Properties predicted by machine learning for real and hypothetical materials

Formula	Space group	System	Theory	Lattice thermal diffusivity [mm²/s]
KBaYB6O12	No. 146	at 300 K	ML-r2SCAN meta-GGA	0.68
CaSc2Ge5Te5S5	No. 15	at 300 K	ML-r2SCAN+rVV10	0.70
CoAlSO6	P42nm	at 300 K	ML-r2SCAN+U	13.3
Sc3Mn5Fe2O18	C2	at 300 K	ML-r2SCAN+U	2.24
CuCoVO6	P212121	at 300 K	ML-r2SCAN meta-GGA	1.83
Ba2Ta2O7	No. 12	at 300 K	ML-r2SCAN meta-GGA	1.32
VAs2O7	Fdd2	at 300 K	ML-r2SCAN+U	0.93
K3Ba2Cu16As3S16	No. 4	at 300 K	ML-r2SCAN meta-GGA	0.321